Formula; Space group; Functional; Band gap Eg neglecting spin-orbit coupling (r2SCAN) [eV]
Ba3Ac2O5Se; I-4; ML-r²SCAN; 2.88
C6I18Cl4N2Pd; P-1; ML-r²SCAN; 1.03
C12Sr10O2; P4/mcc; ML-r²SCAN; 1.42
CdAg4H21C30O11F5; Pmc2_1, No. 26; ML-r²SCAN; 2.11
Nb4V2Sb6H24C21; Cc; ML-r²SCAN; 0.88
Ca2ZrNb4O14; P-3, No. 147; ML-r²SCAN; 4.05
SnTaO4; C2, No. 5; ML-r²SCAN; 2.16
KCoZnH6; P312; ML-r²SCAN; 2.08
potassium chlorate; R3m, No. 160; ML-r²SCAN; 5.53
RaBe2As2; I4/mmm, No. 139; ML-r²SCAN; 0.68
Pb2SiWO6; Fm-3m, No. 225; ML-r²SCAN; 0.49
C8H8Cl2F2; P2_1/c, No. 14; ML-r²SCAN; 4.81